Estimated by a model fitted to DFT

ThTe (110)/PrPt₂ (100) junction by ML-r2SCAN+rVV10 -> work of separation per unit area 2.69 J/m^2
Mo₃Ga (110)/Rb₂PtCl₆ (110) junction by ML-r2SCAN+rVV10 (remark: this method failed a lab check: work of separation) -> work of separation per unit area 1.94 J/m^2
Pt (111) bonded to TaB (111) by ML-r2SCAN+rVV10 (remark: this method has passed no lab check, and failed one on pairs that react) -> interface separation energy 4.97 J/m^2
P63/mmc Ti3Al(0001) on P3121 AlPO4(0001) by ML-r2SCAN+rVV10 (remark: this method failed a lab check: work of separation) -> work of separation per unit area 2.08 J/m^2
ScNi₂ (111)/HfH₂ (112) junction by ML-r2SCAN+rVV10 -> work of separation per unit area 3.19 J/m^2
WN (101̄0)/BaCl₂ (001) junction by ML-r2SCAN+rVV10 (remark: this method failed a lab check: work of separation) -> work of separation per unit area 0.34 J/m^2
Immm Ti3B4(001) on Pm-3m SmRh(100) by ML-r2SCAN+rVV10 -> work of separation per unit area 4.23 J/m^2
MgCu₂ (100)/MoSe₂ (0001) junction by ML-r2SCAN+rVV10 (remark: this method failed a lab check: work of separation) -> work of separation per unit area 0.93 J/m^2
Ge (100)/Cu₂WS₄ (001) junction by ML-r2SCAN+rVV10 -> work of separation per unit area 0.44 J/m^2
R-3c RhF3(0001) on R-3c TeO3(0001) by ML-r2SCAN+rVV10 -> work of separation per unit area 3.11 J/m^2
Sr(001) on NbB(010) (CrB structure) by ML-r2SCAN+rVV10 (remark: this method has passed no lab check, and failed one on pairs that react) -> interface separation energy 1.55 J/m^2
Pm-3n Nb3Pt(111) on P63/mmc Ru(0001) by ML-r2SCAN+rVV10 -> work of separation per unit area 4.86 J/m^2
Rh(111) on RuSi(110) (caesium chloride structure) by ML-r2SCAN+rVV10 (remark: this method has passed no lab check, and failed one on pairs that react) -> interface separation energy 4.61 J/m^2
Ni₃C (011̄2)/Ni₂In₃ (011̄1) junction by ML-r2SCAN+rVV10 -> work of separation per unit area 3.11 J/m^2
CsCl (110)/SrTiO₃ (110) junction by ML-r2SCAN+rVV10 -> work of separation per unit area 0.69 J/m^2
K₃Bi (0001)/CoO (100) junction by ML-r2SCAN+rVV10 -> work of separation per unit area 0.49 J/m^2
PtTe₂ (0001)/PbI₂ (0001) junction by ML-r2SCAN+rVV10 (remark: this method failed a lab check: work of separation) -> work of separation per unit area 0.2 J/m^2
Cmcm TiSi2(021) on Pm-3n V3Si(100) by ML-r2SCAN+rVV10 -> work of separation per unit area 3.69 J/m^2
P6/mmm SrPd5(11-21) on Fd-3m LuRh2(111) by ML-r2SCAN+rVV10 -> work of separation per unit area 3.58 J/m^2
P-3m1 TiTe2(0001) on P63/mmc Pt2B(0001) by ML-r2SCAN+rVV10 -> work of separation per unit area 1.45 J/m^2
Co₂MnSi (111)/BiOBr (001) junction by ML-r2SCAN+rVV10 (remark: this method failed a lab check: work of separation) -> work of separation per unit area 0.63 J/m^2
MoC (112̄0)/Ge₂ON₂ (100) junction by ML-r2SCAN+rVV10 (remark: this method failed a lab check: work of separation) -> work of separation per unit area 3.11 J/m^2
Ta (100)/SrPd₂ (111) junction by ML-r2SCAN+rVV10 -> work of separation per unit area 2.62 J/m^2
P63/mmc Re(0001) on Imm2 Cu2SnTe3(010) by ML-r2SCAN+rVV10 -> work of separation per unit area 2.02 J/m^2